Machine-learning estimates, not calculations

ML-r²SCAN+rVV10 run on MoSi2(001) [I4/mmm]/CaPtO3(001) [Cmcm] interface (remark: this method failed a lab check: work of separation) finished: work of separation W_sep = 1.9 J m⁻²